# Estimates from a network trained on simulations (not simulated directly)

ML-r2SCAN+rVV10 shifted to the HSE06 gap predicts that LaTmH4O4F2 (P-6m2) has a birefringence at long wavelengths of 0.016.
ML-r2SCAN meta-GGA predicts that K6Mo2O9 (Fm-3m, #225) has a volume of 20 Å³/atom.